Estimates for ideal, clean interfaces

I4/mcm Ta2B(211) on F-43m GaSb(110)
functional: ML-predicted r²SCAN+rVV10
remark: this method failed a lab check: work of separation
ideal work of separation: 2.23 J m⁻²

LaS (100)/Ti3AlC (100) interface
functional: ML-predicted r²SCAN+rVV10
ideal work of separation: 2.06 J m⁻²

I4/mmm Gd2BiO2(001) on Fm-3m LaP(100)
functional: ML-predicted r²SCAN+rVV10
remark: this method failed a lab check: work of separation
ideal work of separation: 1.64 J m⁻²

Cr5B3 (101)/K2Te (110) interface
functional: ML-predicted r²SCAN+rVV10
remark: this method failed a lab check: work of separation
ideal work of separation: 1.22 J m⁻²

P63/mmc CuS(0001) on R-3m RbLaO2(0001)
functional: ML-predicted r²SCAN+rVV10
remark: this method failed a lab check: work of separation
ideal work of separation: 0.58 J m⁻²

Gd2BiO2 (101)/Sr3GeO (100) interface
functional: ML-predicted r²SCAN+rVV10
remark: this method failed a lab check: work of separation
ideal work of separation: 1.35 J m⁻²

HfW2 (110)/Ti2GaN (0001) interface
functional: ML-predicted r²SCAN+rVV10
ideal work of separation: 4.58 J m⁻²

P4/mcc TaTe4(110) on P4/mbm Hf3Si2(100)
functional: ML-predicted r²SCAN+rVV10
ideal work of separation: 2.11 J m⁻²

Cu3NbSe4 (110)/BaSe (100) interface
functional: ML-predicted r²SCAN+rVV10
ideal work of separation: 0.65 J m⁻²

Gd2BiO2 (001)/MgAl2C2 (10-11) interface
functional: ML-predicted r²SCAN+rVV10
remark: this method failed a lab check: work of separation
ideal work of separation: 1.43 J m⁻²

Cmcm Pd3S(110) on Fm-3m Cu(111)
functional: ML-predicted r²SCAN+rVV10
ideal work of separation: 2.53 J m⁻²

LaS (100)/MoP (10-10) interface
functional: ML-predicted r²SCAN+rVV10
ideal work of separation: 2.35 J m⁻²

V3Sn (110)/Co2MnGe (110) interface
functional: ML-predicted r²SCAN+rVV10
ideal work of separation: 5.01 J m⁻²

Fd-3m Mg2GeO4(110) on P-4m2 InGaP2(100) [zincblende (110)]
functional: ML-predicted r²SCAN+rVV10
ideal work of separation: 1.8 J m⁻²

I4/mmm Pt2Si(100) on Pm-3m Ti3AlN(110)
functional: ML-predicted r²SCAN+rVV10
ideal work of separation: 4.71 J m⁻²

NdPdBi (100)/MgWO4 (010) interface
functional: ML-predicted r²SCAN+rVV10
ideal work of separation: 0.99 J m⁻²

Co(0001) on Ta-ended Ta2N(10−11) (ε-Fe2N structure)
functional: ML-predicted r²SCAN+rVV10
remark: this method has passed no lab check, and failed one on pairs that react
ideal work of separation: 4.65 J m⁻²

YNi2 (111)/Ni3Se2 (10-11) interface
functional: ML-predicted r²SCAN+rVV10
ideal work of separation: 2.51 J m⁻²

Ru7B3 (0001)/TiRu (100) interface
functional: ML-predicted r²SCAN+rVV10
ideal work of separation: 5.61 J m⁻²

R-3m PdCoO2(01-12) on C2/m BiSe2(100)
functional: ML-predicted r²SCAN+rVV10
remark: this method failed a lab check: work of separation
ideal work of separation: 1.15 J m⁻²

Pb(001) on Ta-ended TaN(10−12) (tungsten carbide structure)
functional: ML-predicted r²SCAN+rVV10
remark: this method has passed no lab check, and failed one on pairs that react
ideal work of separation: 2.32 J m⁻²

C2/m NbTe2(20-1) on 4H SiC(11-20)
functional: ML-predicted r²SCAN+rVV10
remark: this method failed a lab check: work of separation
ideal work of separation: 0.43 J m⁻²

P63/mmc Ta2AlC(0001) on Pm-3m YPd3(110)
functional: ML-predicted r²SCAN+rVV10
ideal work of separation: 4.45 J m⁻²

Pm-3m LuPd(110) on P63/mmc CrSb(0001)
functional: ML-predicted r²SCAN+rVV10
ideal work of separation: 2.09 J m⁻²